The numbers that follow are not calculations or measurements: all are machine-learned estimates of what the specified method would give. Some random noise has been added.

According to ML-estimated HSE06, the binding energy (neutral pair relative to its separate neutral parts, positive if bound) for Sb on the O sublattice immediately neighbouring an interstitial S atom in litharge-type SnO equals about 0.4 eV.
Method: ML-estimated r2SCAN; property: best-site segregation energy (interface minus semiconductor interior); structure: a substitutional Bi atom at the plane of contact between amorphous Al2O3 and Si(001) (remark: an idealized interface; a learned potential made the glass); value: -0.86 eV.
For reference, the ML-estimated HSE06 binding energy (drop in energy from two distant neutral defects to one neutral pair) for a pair of adjacent defects in SiGe, ordered as zinc blende (the real alloy is random) comprising a vacant Si site and one Nb atom in place of a host Si atom is 3.19 eV.
As for SiGe, ordered as zinc blende (the real alloy is random) containing H on the Si sublattice and Ga substituting for Ge as nearest neighbours, the pair stabilization energy (energy saved by combining two neutral defects into a neutral complex) with ML-estimated HSE06 comes out at 1.19 eV.
In ML-estimated r2SCAN+rVV10, the relaxed separation work (lower of the values for leaving the impurity on the film or on the substrate) associated with the In(101)/Mo2N(100) (anti-anatase structure) boundary decorated with Cl at an areal density of 8.9 nm^-2 (remark: this method has passed no lab check, and failed one on pairs that react) is 0.8 J/m2.
Using ML-estimated r2SCAN, we find that the best-site segregation energy for the TiCu2Al (relaxed from COD 1541231)/Si(111) heterointerface hosting the Te_Si substitutional defect (remark: an idealized interface) is -1.71 eV.
The ML-estimated HSE06 pair binding energy (neutral charge states, negative if unbound) for the nearest-neighbour pair of interstitial Cl and the O_i defect in rutile GeO2 is 0.7 eV.
The value we adopt for the ML-estimated HSE06 interstitial trapping energy (energy before capture minus energy after, neutral charge states throughout) of Ge (Fd-3m) containing a single N interstitial attached to the vacancy-dopant cluster MgV is about 2.89 eV.
As for Ba(110) deposited over 8.1 Si atoms per square nanometre on bixbyite-type Sc2O3(110) (remark: this method failed a lab check: a work of adhesion's change between two substrates), the relaxed separation work with ML-estimated r2SCAN+rVV10 comes out at 1.0 J/m².
